Machine-learning estimates, not calculations

estimated r2SCAN+rVV10 run on Y2C (0001) on BaMoO4 (101) (remark: this method failed a lab check: work of separation) finished: work of separation (WoS) = 1.69 J/m2
estimated r2SCAN+rVV10 run on R-3m Bi(01-12) on P-4m2 HgCdTe2(112) [zincblende (110)] (remark: this method failed a lab check: work of separation) finished: work of separation (WoS) = 0.36 J/m2
estimated r2SCAN+rVV10 run on La2Hf2O7 (110) on cubic ZnS (110) finished: work of separation (WoS) = 0.79 J/m2
estimated r2SCAN+rVV10 run on I4/mcm CuAl2(101) on Pnma ZrPtGe(100) finished: work of separation (WoS) = 3.35 J/m2
estimated r2SCAN+rVV10 run on V3B2 (201) on LaMg (110) finished: work of separation (WoS) = 3.03 J/m2
estimated r2SCAN+rVV10 run on Bi3Se4 (0001) on NbRh3 (110) finished: work of separation (WoS) = 2.77 J/m2
estimated r2SCAN+rVV10 run on Ta (110)/Al2SiO5 (001) interface (remark: this method failed a lab check: a work of adhesion's change between two substrates) finished: interfacial cleavage energy = 1.61 J/m2
estimated r2SCAN+rVV10 run on LuRh2 (110) on Nb3Ge (110) finished: work of separation (WoS) = 5.89 J/m2
estimated r2SCAN+rVV10 run on TaSb2 (20-1) on KCl (100) (remark: this method failed a lab check: work of separation) finished: work of separation (WoS) = 0.22 J/m2